# ML estimates for known or invented materials

When amorphous Nb28Zr27Mg24Sc21 oxide is calculated with ML-r2SCAN with HSE06's shift (remark: a learned potential made the glass; this method failed a lab check), the estimated E<sub>g</sub> (Tauc) is 4.53 eV.
When Mg7 Mn3 O13 V3 in R3, #146 is calculated with ML-r2SCAN meta-GGA, the compression modulus is 169 GPa.
We ran ML-r2SCAN meta-GGA on Ba<sub>3</sub>Zr on top of a-ZrO<sub>2</sub>, with 7 O/nm² at the interface (remark: a learned potential made the glass) and found that its rigid work of separation is 3.20 J/m2.
When sodium(110) on top of rutile-type germanium dioxide (100) is calculated with ML-r2SCAN+rVV10 (remark: this method failed a lab check), the reversible work per unit area to separate the interface into two free surfaces is 1.42 J/m2.